Predictions of a model fitted to DFT for real and hypothetical materials.

Within ML-r2SCAN+rVV10, the (103) face of SrAu₂Zn₂ (I4/mmm, No. 139) is found to have a workfunction of 3.6 eV.